Predictions of a model fitted to DFT for known or invented materials

formula & symmetry & theory & remark & estimated dE_g/d ln V [eV] \\
\hline
monoclinic Ca$_{3}$Co$_{2}$NdO$_{8}$ & Cm, #8 & ML-r²SCAN+U & 4f levels left out & 0.44 \\